A fitted model's guesses for possibly hypothetical materials

[ML-r2SCAN+rVV10] Na2CoSe2 [Ibam]: conduction-band effective mass = 7.6 m_0
[ML-r2SCAN] LiPbAsS3 [P21/c]: predicted band gap = 1.92 eV
[ML-r2SCAN] Hf3Ga2Al2 [Immm]: predicted band gap = 0.00 eV
[ML-r2SCAN+rVV10] P [R-3m], dilute solid solution of neodymium: solution energy relative to the elemental solute = -0.55 eV